Rough figures, taken from calculations and perturbed at random

Q: What does approximate DFT-HSE06 give for a complex of a Hf dopant on an Al site and a C dopant on an O site (Hf_Al–C_O) in α-Al2O3?
A: The charge-state transition level (0/-1) referenced to the VBM is 4.82 eV.

Q: What does approximate DFT-HSE06 give for C on O's site next to interstitial H in β-Ga2O3 in C2/m?
A: The charge-state transition level (+1/-1) referenced to the VBM is 3.01 eV.

Q: What does approximate DFT-HSE06 give for a complex of a native O interstitial and a W dopant on a Hf site (O_i–W_Hf) in m-HfO2 (remark: W_Hf–O_i(-2) is lower with its parts further apart)?
A: The charge-state transition level (-1/-2) referenced to the VBM is 4.01 eV.

Task: estimate the approximate DFT-HSE06 result for a complex of a Si vacancy defect and a P dopant on a Si site (Vac_Si–P_Si) in zinc-blende SiC (remark: P_Si–v_Si(+1) can rearrange into a lower defect; P_Si–v_Si can rearrange into a lower defect).
Answer: charge-state transition level (+1/0) referenced to the VBM 0.64 eV

Q: What does approximate DFT-HSE06 give for a complex of an O vacancy defect and a C dopant on an O site (Vac_O–C_O) in m-ZrO2?
A: The charge-state transition level (0/-1) referenced to the VBM is 4.55 eV.